Machine-learning estimates, not calculations

cubic Y2O3 (Ia-3), Ga_Y-Sn_Y pair / ML-predicted HSE06 / binding energy for Ga_Y(0) + Sn_Y(-1) → Ga_Y–Sn_Y(-1): 0.35 eV
bulk 2H-WS2, Zr in interstitial configuration in the +2 charge state / ML-HSE06 / rate-limiting migration barrier: 1.55 eV
wurtzite GaN, complex of substitutional Fe on the Ga sublattice and substitutional Re on the Ga sublattice / ML-HSE06 / binding energy for E_F pinned at the conduction band's bottom: 0.25 eV
quartz-type GeO2, C on Ge's site next to Si on O's site / surrogate HSE06 / pair binding energy at total charge -1: 2.02 eV
4H-SiC, Mg occupying one Si site paired with Sn occupying one Si site at nearest-neighbour distance / surrogate HSE06 / energy released by the reaction Mg_Si(0) + Sn_Si(0) → Mg_Si–Sn_Si(0): 0.01 eV
Ir (Fm-3m), Ag(Ir) diffusing via V(Ir), fcc / ML-predicted r2SCAN / rate-limiting migration barrier: 2.5 eV
YOF (R-3m), mobile interstitial Si in the 0 charge state, rhombohedral / ML-HSE06 / migration enthalpy: 1.46 eV
InGaZnO4 (P2/m), Sb on Ga's site next to interstitial Fe, an ordered alloy / surrogate HSE06 (remark: shallow levels aren't counted) / transition level above valence band (+4/+3): 1.02 eV
bulk hexagonal BN, W at a site normally held by B and W at a site normally held by B on neighbouring sites / ML-predicted HSE06 (remark: shallow levels aren't counted) / thermodynamic 0/-1 level above the valence band: 4.6 eV
germanium, interstitial N paired with the C_i defect at nearest-neighbour distance / ML-estimated HSE06 / binding energy of the neutral pair: 2.52 eV
HfO2 (Pca21), first-neighbour pair formed by an interstitial Fe atom and Sn at a site normally held by Hf / ML-predicted HSE06 / binding energy (positive if they attract) (between neutral defects): 0.25 eV
C (Fd-3m), B on C's site next to interstitial N / ML-predicted HSE06 (remark: shallow levels aren't counted) / transition level above valence band (0/-1): 3.06 eV
β-Ga2O3, vanadium interstitial defect next to Ag at the Ga position / surrogate HSE / pair binding energy (Ag_Ga^2- + vanadium_i^2+ → (Ag_Ga-vanadium_i)^0, positive means attraction): 2.2 eV
zinc-blende ZnS, Pt_i with charge +2 / estimated r2SCAN / migration barrier: 0.93 eV
bixbyite In2O3, Cu replacing an In atom next to Sb on the In site / ML-predicted HSE06 / complex binding energy for total charge +1: 1 eV
CaF2, vacancy-mediated Hf_Ca (V_Ca partner) in charge state 0, fluorite-type / surrogate HSE06 / migration barrier: 2.91 eV
InP (indium phosphide), diffusion of interstitial vanadium, charge state +4 / ML-estimated HSE06 / migration barrier: 1.99 eV
ZrSiO4 (I41/amd), single P atom replacing Zr directly beside In at a site normally held by Si / estimated HSE06 / fixed-charge binding energy (q = -4): -0.43 eV
MgO (Fm-3m), S on O's site next to interstitial Ni / ML-estimated HSE06 / charge-conserving binding energy for S_O(0) + Ni_i(0) → S_O–Ni_i(0): 0.41 eV
Al2O3 (R-3c), interstitial Mg atom, q = 0, corundum / surrogate HSE06 / rate-limiting migration barrier: 1.87 eV
Hf0.5Zr0.5O2 in hafnia's polar orthorhombic form, with Hf and Zr in alternate (001) planes, Ag on Zr's site next to W on Hf's site / estimated HSE06 / binding energy (positive if they attract) (Fermi level at the conduction band's bottom): -1.13 eV
rutile TiO2 (P42/mnm), first-neighbour pair formed by Co at an interstitial site and substitutional C on the O site / ML-predicted HSE06 / pair binding energy at total charge +8: -0.48 eV
zinc-blende SiGe, Sb atom occupying a Si site beside K substituting for Ge, an ordered alloy / ML-estimated HSE06 / binding energy (attraction positive) for K_Ge(-3) + Sb_Si(+1) → K_Ge–Sb_Si(-2): 1.17 eV
monoclinic ZrO2 (P21/c), Al on Zr's site next to W on Zr's site / ML-estimated HSE06 (remark: shallow levels aren't counted) / transition level above valence band (+1/0): 3.26 eV